Approximate values from a learned model for possibly hypothetical materials (not first-principles results)

[ML-r2SCAN] amorphous SiO2/HfO2 stack with a layer of beryllium oxide at a cation areal density of 3.6×10¹⁴ cm⁻² (remark: a learned potential made the glass; this method failed a lab check; the HfO2 is largely crystalline): gate threshold voltage shift = 0.054 V
[ML-r2SCAN] amorphous SiO2/HfO2 with an oxide layer of 75% Ta and 25% Zr (remark: a learned potential made the glass; this method failed a lab check; the HfO2 is largely crystalline): gate threshold voltage shift = -0.155 V
[ML-r2SCAN] a-SiO2/(Sc,W)Ox/a-HfO2 (Sc:W = 50:50 in the interlayer) (remark: a learned potential made the glass; this method failed a lab check; the HfO2 is largely crystalline): gate threshold voltage shift = -0.140 V
[ML-r2SCAN] a-SiO2/(W,Ti)Ox/a-HfO2 (W:Ti = 75:25 in the interlayer) (remark: a learned potential made the glass; this method failed a lab check; the HfO2 is largely crystalline): gate threshold voltage shift = -0.191 V